# Learned estimates of DFT results for possibly hypothetical materials

Calculations on Na2BeH4 (Pnma) with ML-r2SCAN shifted to the HSE06 gap yield a ν$_{d}$ of 31.5.
With ML-r2SCAN+rVV10 shifted to the HSE06 gap, we obtain for Tl2Ce4S7 (P-1) a ν$_{d}$ of 14.6.
Calculations on chondrodite (F$_{2}$Mg$_{5}$O$_{8}$Si$_{2}$) with ML-r2SCAN shifted to the HSE06 gap yield a ν$_{d}$ of 83.
Calculations on palladium tin oxide (Pd$_{3}$SnO$_{8}$) (C2/m) with ML-r2SCAN shifted to the HSE06 gap yield a ν$_{d}$ of 9.1.